Estimates, from a fitted model

# ML-estimated C11 [GPa]; ML-estimated formation enthalpy [eV/atom]; ML-estimated bulk modulus [GPa]; ML-estimated Debye temperature [K]; ML-estimated thermal conductivity [W/(m K)]
TlNiI₃ (P6₃/mmc, no. 194): 31.1, -0.46, 17.9, 113, 0.62
WF₂₂: 11.2, -0.75, 7.3, 162, 1.76
CaFe₃Ge₅: 181, -0.25, 106, 366, 3.82
Pd₂Cu: 211, -0.08, 173, 293, 88
Ta₀.₉₅₅₅V₀.₀₂₉₅S₂: 187, -1.17, 55, 249, 9.9
PrTl₃Nd: 85, -0.56, 55, 155, 13.2
CrMnMg: 138, 0.01, 78, 419, 7.0
Cd₅Ge₂SO₁₂: 132, -1.63, 95, 325, 1.97